Estimated by a model fitted to DFT

cubic Mo(100) on trigonal ZrS2(0001)
functional: estimated r2SCAN+rVV10
remark: this method failed a lab check: work of separation
work per unit area to separate the interface into two free surfaces: 2.4 J/m^2

Pm-3m LaMg(100) on Im-3m Ta(110)
functional: estimated r2SCAN+rVV10
work per unit area to separate the interface into two free surfaces: 2.5 J/m^2

cubic Au(111) on orthorhombic FeAs2(001)
functional: estimated r2SCAN+rVV10
remark: this method failed a lab check: work of separation
work per unit area to separate the interface into two free surfaces: 2.1 J/m^2

cubic Pb(100) on orthorhombic CrB4(100)
functional: estimated r2SCAN+rVV10
work per unit area to separate the interface into two free surfaces: 2.3 J/m^2

P6/mmm NbB2(10-11) on Fm-3m ScSb(100)
functional: estimated r2SCAN+rVV10
work per unit area to separate the interface into two free surfaces: 1.9 J/m^2

cubic Na(110) on cubic SrTl(110)
functional: estimated r2SCAN+rVV10
work per unit area to separate the interface into two free surfaces: 0.8 J/m^2

cubic Nb(110) on cubic Li(100)
functional: estimated r2SCAN+rVV10
work per unit area to separate the interface into two free surfaces: 1.7 J/m^2

hexagonal ZrTe(10-11) on hexagonal CuS(0001)
functional: estimated r2SCAN+rVV10
work per unit area to separate the interface into two free surfaces: 2.5 J/m^2

Pbcn W2C(010) on P63mc ZnO(10-10)
functional: estimated r2SCAN+rVV10
remark: this method failed a lab check: work of separation
work per unit area to separate the interface into two free surfaces: 2.7 J/m^2

Fd-3m TiW(100) [bcc (100)] on P63/mmc Cd(0001)
functional: estimated r2SCAN+rVV10
work per unit area to separate the interface into two free surfaces: 2.2 J/m^2

CuAu(101) on YTaO4(010) (M′-fergusonite structure)
functional: estimated r2SCAN+rVV10
remark: this method failed a lab check: a work of adhesion's change between two substrates
reversible work per unit area to separate the interface into two free surfaces: 0.7 J/m^2

hexagonal SrAgP(10-12) on orthorhombic AlTaO4(001)
functional: estimated r2SCAN+rVV10
work per unit area to separate the interface into two free surfaces: 1.2 J/m^2

P4/nmm CuMnAs(100) on P-4m2 AlInAs2(100) [zincblende (110)]
functional: estimated r2SCAN+rVV10
remark: this method failed a lab check: work of separation
work per unit area to separate the interface into two free surfaces: 1.2 J/m^2

rhombohedral KErTe2(11-20) on trigonal Ge2Sb2Te5(0001)
functional: estimated r2SCAN+rVV10
work per unit area to separate the interface into two free surfaces: 0.3 J/m^2

cubic Ti3InN(100) on tetragonal CdSnP2(100)
functional: estimated r2SCAN+rVV10
remark: this method failed a lab check: work of separation
work per unit area to separate the interface into two free surfaces: 2.5 J/m^2

cubic SrMg(100) on rhombohedral MoB2(10-11)
functional: estimated r2SCAN+rVV10
work per unit area to separate the interface into two free surfaces: 3.3 J/m^2